Learned estimates of DFT results (not first-principles results):

With ML-r2SCAN, we obtain for Cu2ZnAsBa4 [I-42m] an interband ε2 (0.75 eV) of 20.6.
Calculations on Sr2Rh4BiB4 [Fmmm] with ML-r2SCAN yield an interband ε2 (0.75 eV) of 21.4.
Calculations on AgIn3Mn4O12 [Im-3] with ML-r²SCAN+U yield an interband ε2 (0.75 eV) of 4.83.
Calculations on LaNi6Au4 [P-6m2] with ML-r2SCAN yield an interband ε2 (0.75 eV) of 60.
With ML-r2SCAN, we obtain for CaMg9Ta3 [C2/m] an interband ε2 (0.75 eV) of 59.
With ML-r2SCAN, we obtain for CaPtAl [P-62m] an interband ε2 (0.75 eV) of 47.8.
With ML-r2SCAN, we obtain for La5Au3 [P63/mcm] an interband ε2 (0.75 eV) of 61.
With ML-r2SCAN, we obtain for Ir6NiTe2 [P-62m] an interband ε2 (0.75 eV) of 56.
With ML-r2SCAN, we obtain for YMn3Ir6Pd3 [Pmma] an interband ε2 (0.75 eV) of 74.
With ML-r2SCAN, we obtain for Ga12Sn3Bi [P4/mmm] an interband ε2 (0.75 eV) of 105.
With ML-r2SCAN, we obtain for Y2Sb4Rh7 [Fm-3m] an interband ε2 (0.75 eV) of 38.3.
With ML-r2SCAN, we obtain for Hf2TiRh5 [Pbam] an interband ε2 (0.75 eV) of 45.3.
Calculations on Y3ZrZn3RuAu4 [Pm] with ML-r2SCAN yield an interband ε2 (0.75 eV) of 48.9.
With ML-r2SCAN, we obtain for HfMgInSn [Pmmm] an interband ε2 (0.75 eV) of 29.4.
With ML-r2SCAN, we obtain for YPtGa [Pnma] an interband ε2 (0.75 eV) of 51.
Calculations on MgGaNiPIrPd [I4/mmm] with ML-r2SCAN yield an interband ε2 (0.75 eV) of 35.7.